- Cl in Al at 700 K: ML-r2SCAN free energy of grain boundary segregation -1.40 eV
- ZnO(0001)–MgPd interface: ML-r2SCAN specific interface energy γ$_i$ -0.89 J m-2
- R-3c Ti$_2$O$_3$(0001)/I4/mmm Bi$_2$O$_2$Se(112), coincidence cell 2: ML-r²SCAN+rVV10 with HSE06 band edges (remark: this method failed a lab check) n-type SBH -0.74 eV
- amorphous Ti60Si34Ge6 oxide: ML-r²SCAN+rVV10 (remark: a learned potential made the glass) Young's modulus 82 GPa
- GeP$_3$Te$_4$ (R-3m): ML-HSE06+D3 E$_f$ 0.15 eV atom⁻¹
- Se$_4$H$_{10}$ClNO (P-1): ML-r²SCAN+rVV10 hole effective mass m$_h$* 4.2 mₑ
- Sc$_4$MgS$_2$ (scandium magnesium sulfide) (P2$_1$/m): ML-r2SCAN E$_f$ -1.16 eV atom⁻¹
- TiZr$_2$ intermetallic (Cmcm), (131) surface plane: ML-RPBE DFT-RPBE OH adsorption energy -2.27 eV
- P-3m1 Ta$_2$C(01-11) on P4$_2$/mnm FeF$_2$(101): ML-r²SCAN+rVV10 (remark: this method failed a lab check) work of separation W$_{sep}$ 1.98 J m-2
- Li6Hg3Sb4Al12 (R3), neutral Li vacancy, Li-rich: ML-r2SCAN ΔE$_f$ 1.10 eV
- RbBiMgTe$_3$ (rubidium bismuth magnesium telluride) (Pc): ML-r²SCAN+rVV10 hole effective mass m$_h$* 0.99 mₑ
- AcGaSb (actinium gallium antimonide) (P6$_3$/mmc): ML-r2SCAN predicted VBM–CBM gap 0.00 eV
- Fe(110) contact to ML antimonene: ML-r²SCAN+rVV10 unrelaxed work of separation W$_{sep}$ 1.65 J m-2
- Ti$_4$Zr$_2$B$_8$C (Cm): ML-r²SCAN, quasi-harmonic to first order average linear CTE at room temperature (r2SCAN) 5.6 ×10⁻⁶ K⁻¹
- a-Sc$_{0.7}$Al$_{0.3}$O$_{1.5}$/Si interface: ML-r²SCAN with hybrid band edges (remark: a learned potential made the glass; this method failed a lab check) CBO (insulator − the semiconductor) 1.68 eV
- ScNb$_2$Ti$_3$ intermetallic (Cmmm): ML-r2SCAN bulk elastic modulus 107 GPa
- InAlAs (In content 50%)–Hg$_{0.125}$Zn$_{0.5}$Cd$_{0.375}$Se heterointerface, pseudomorphic on In$_{0.3125}$Al$_{0.6875}$Sb(001): ML-HSE06 with spin–orbit coupling (remark: this method failed a lab check) CBO (second layer − the first layer) -0.24 eV
- Lu$_3$Ca gate on a-ZrO$_2$: ML-r2SCAN (remark: a learned potential made the glass) unrelaxed work of separation 4.47 J m-2
- In$_6$Sr$_3$Ge$_2$O$_{16}$(001) surface (P1): ML-r2SCAN surface energy γ 1.04 J m-2
- Pb(100) contact to ML MoSSe (S side down): ML-r²SCAN+rVV10 unrelaxed work of separation W$_{sep}$ 0.42 J m-2
- MgSrSi$_2$O$_6$ (C2/c): ML-r2SCAN (remark: without LO-TO splitting) highest-frequency Γ mode without LO–TO splitting 1049 cm-1
- AuZr3Te6 (P-31m), (0001) surface: ML-r2SCAN H adsorption energy (r2SCAN) 0.47 eV
- AlSb gate on a-ZrO$_2$: ML-r2SCAN (remark: a learned potential made the glass) unrelaxed work of separation 1.94 J m-2
- Lu3Ca on amorphous SiO2: ML-r2SCAN (remark: a learned potential made the glass; this method failed a lab check) Φ$_m$,eff 3.05 eV